Estimates for ideal, clean interfaces

an orthorhombic CsPbBr3(010)/cubic TlBr(110) stack was studied in ML-predicted r²SCAN+rVV10, where its work of separation equals 0.37 J m-2.
a monoclinic Co2Al9(011)/cubic YP(100) stack was studied in ML-predicted r²SCAN+rVV10, where its work of separation equals 1.41 J m-2.